Q: What does ML-r2SCAN with HSE06's shift give for a-Se54Sn36Ge10 (remark: a learned potential made the glass; this method failed a lab check)?
A: The predicted optical gap E_opt from Tauc extrapolation is 1.0 eV.

Q: What does ML-r2SCAN with HSE06's shift give for a-B2O3-Al2O3-TiO2 (molar ratio 43.4:33.6:23) (remark: a learned potential made the glass; this method failed a lab check)?
A: The predicted optical gap E_opt from Tauc extrapolation is 4.4 eV.

Task: estimate the ML-r2SCAN with HSE06's shift result for a-Sb67S16As13Te4 (remark: a learned potential made the glass; this method failed a lab check).
Answer: predicted optical gap E_opt from Tauc extrapolation 0.3 eV

Q: What does ML-r2SCAN with HSE06's shift give for a-Ta2O5-TeO2 (molar ratio 88.7:11.3) (remark: a learned potential made the glass; this method failed a lab check)?
A: The predicted optical gap E_opt from Tauc extrapolation is 4.6 eV.

Q: What does ML-r2SCAN with HSE06's shift give for a-HfO2-Al2O3-Li2O-B2O3 (molar ratio 91.3:4.3:2.7:1.6) (remark: a learned potential made the glass; this method failed a lab check)?
A: The predicted optical gap E_opt from Tauc extrapolation is 5.6 eV.

Q: What does ML-r2SCAN with HSE06's shift give for amorphous Hf oxynitride with 77% N (remark: a learned potential made the glass; this method failed a lab check)?
A: The predicted optical gap E_opt from Tauc extrapolation is 2.9 eV.

Task: estimate the ML-r2SCAN with HSE06's shift result for a-SiO2-Al2O3-Ta2O5 (molar ratio 64.9:29.7:5.4) (remark: a learned potential made the glass; this method failed a lab check).
Answer: predicted optical gap E_opt from Tauc extrapolation 5.7 eV

Task: estimate the ML-r2SCAN with HSE06's shift result for a-ZrO2-TiO2-Bi2O3 (molar ratio 63:28.3:8.7) (remark: a learned potential made the glass; this method failed a lab check).
Answer: predicted optical gap E_opt from Tauc extrapolation 4.1 eV